- SrGa4(112) (I4/mmm)/HfS3(001) (P21/m) Schottky contact: ML-r2SCAN+rVV10 with HSE06 band edges (remark: this method failed a lab check) E_c − E_F at the interface 0.23 eV
- triclinic Tl2Se2O7 [P1], (001) slab, from the bulk band edges: ML-r²SCAN VBM depth below vacuum 6.86 eV
- hexagonal Ga3CuNi5 [P63/mcm]: ML-r²SCAN predicted bandgap 0.00 eV
- CaTiTeO6 [P312], N on O's site: ML-r2SCAN with HSE06 band edges (remark: further charges may be stable) (0/-) thermodynamic transition level above the valence band edge 2.58 eV